According to ML-r²SCAN+rVV10, a film of Sn(100) on rock salt-structured KBr(001) (remark: this method failed a lab check) has a reversible work per unit area to separate the interface into two free surfaces of 0.26 J/m^2.